Output of a DFT surrogate for materials that may not exist (not simulated directly):

With ML-r2SCAN+rVV10, we obtain for indium selenoiodide (P2_1/c) (for T = 300 K) a k_L (no isotope scattering) of 0.60 W/m·K.

Calculations on the Hg0.1875Mg0.8125S/ZnSe0.6875Te0.3125 heterojunction on GaAs(001) with ML-HSE06 + spin-orbit coupling (remark: this method failed a lab check) yield a valence band offset of Hg0.1875Mg0.8125S with respect to ZnSe0.6875Te0.3125 of -1.64 eV.

With ML-r2SCAN+U, we obtain for AlV3Fe2B2H4O18 (P-1) (remark: without LO-TO splitting) a top zone-centre optical mode of 3733 1/cm.

With ML-r²SCAN, we obtain for Sn at infinite dilution in ruthenium metal (P6_3/mmc) a solution energy relative to the elemental solute of 0.83 eV.

With ML-r²SCAN, we obtain for K4UWO4F8 (P-1) (remark: without LO-TO splitting) a top zone-centre optical mode of 1059 1/cm.

Calculations on the point defect O_P in Sr31AlSi7P31 (P-42m) (at the allowed chemical potentials that minimize its formation energy) with ML-r2SCAN with HSE06 band edges (remark: further charges may be stable) yield a formation energy ΔE_f with the Fermi level at the center of the bandgap of 1.08 eV.

With ML-r2SCAN+rVV10, we obtain for monolayer TiS3 on Sn(101) a rigid work of separation of 0.43 J m-2.

Calculations on MoSi2N4 monolayer contacted by RuO2(110) with ML-r2SCAN+rVV10 with HSE06 band edges (remark: this method failed a lab check) yield an electron barrier height of 1.49 eV.

With ML-r²SCAN, we obtain for Cs2OsO2F4 (P-1) a ΔH_f of -2.23 eV atom⁻¹.

With ML-r²SCAN, we obtain for bilayer strontium ruthenate (P2/m) a ΔH_f of -2.20 eV atom⁻¹.

Calculations on Rh3Co5 (P4/mmm) with ML-r²SCAN yield a compression modulus of 221 GPa.

Calculations on the (110) face of Hf2Ti3O8 (P-1) (from the bulk band edges) with ML-HSE yield a valence band maximum below the vacuum level of 3.85 eV.

With ML-r2SCAN+rVV10 with HSE06 band edges, we obtain for SnS2 monolayer contacted by IrO2(110) (remark: this method failed a lab check) an electron barrier height of 0.91 eV.

With an ML model of a dielectric-dependent hybrid + spin-orbit coupling, we obtain for YScO3/Ba0.5Sr0.5Sn0.25Ti0.75O3 on SrTiO3(001) (remark: this method failed a lab check) a conduction band offset of Ba0.5Sr0.5Sn0.25Ti0.75O3 with respect to YScO3 of -3.15 eV.

With ML-r2SCAN+rVV10, we obtain for K3Sc3HfS8 (R-3m) a ΔH_f of -2.02 eV atom⁻¹.

Calculations on Ag4Sn3Se8 (P4_132) with ML-r2SCAN+rVV10 yield a compression modulus of 48.1 GPa.

With ML-GGA-PBEsol, we obtain for P2As (P4/nmm) an electrical resistivity at 300 K of 17.6 μΩ·cm.

Calculations on the (11-20) face of Mg3CrSe4 (P6_3/mmc) with ML-r2SCAN+rVV10 yield a surface energy σ of 0.75 J m-2.

With ML-r2SCAN+rVV10 with HSE06 band edges, we obtain for the point defect Hg_Na in Na2HgSiS4 (I-4) (at the allowed chemical potentials that minimize its formation energy) (remark: further charges may be stable) a formation energy ΔE_f with the Fermi level at the center of the bandgap of 0.18 eV.

With ML-r²SCAN, we obtain for CsYGa2GeTe5 (P-1) an estimated band gap of 1.08 eV.

With ML-HSE06 + spin-orbit coupling, we obtain for the GaAs0.3125Sb0.6875/In0.5Al0.5As0.5625Sb0.4375 heterojunction on In0.75Al0.25As(001) (remark: this method failed a lab check) a valence band offset of GaAs0.3125Sb0.6875 with respect to In0.5Al0.5As0.5625Sb0.4375 of 0.32 eV.

With ML-r²SCAN, we obtain for Y3MoO6 (I-4m2) a ΔH_f of -3.31 eV atom⁻¹.

With ML-r2SCAN+rVV10 with HSE06 band edges, we obtain for P21/m MoTe2(001) on P-31m CaSb2O6(10-11), fit 3 (remark: this method failed a lab check) an electron barrier height of 1.25 eV.

Calculations on Sr2OS (Pmmn) with ML-r²SCAN (remark: without LO-TO splitting) yield a top zone-centre optical mode of 408 1/cm.